# Learned estimates of DFT results (not simulated directly)

| Crystal | Theory | Remark | EF − Ev at the interface [eV] |
|---|---|---|---|
| YbIn (111) [Pm-3m]/Ba2PCl (0001) [R-3m] | ML-r2SCAN+rVV10 with HSE06 band edges | this method failed a lab check | 1.04 |